Estimates for ideal, clean interfaces

Q: What does ML-predicted r2SCAN+rVV10 give for MoSi2 (001) (I4/mmm)/TiTc (100) (Pm-3m)?
A: The work of separation (WoS) is 6.6 J m⁻².

Task: estimate the ML-predicted r2SCAN+rVV10 result for TlAsS2 (001) (P2_1/c)/Te (10-10) (P3_121).
Answer: work of separation (WoS) 0.3 J m⁻²

Task: estimate the ML-predicted r2SCAN+rVV10 result for BaAg5 (0001) (P6/mmm)/SrMg (100) (Pm-3m).
Answer: work of separation (WoS) 1.84 J m⁻²

Task: estimate the ML-predicted r2SCAN+rVV10 result for P63/mmc Zr(0001) on Fd-3m Si(110) (remark: this method failed a lab check: work of separation).
Answer: work of separation (WoS) 3.56 J m⁻²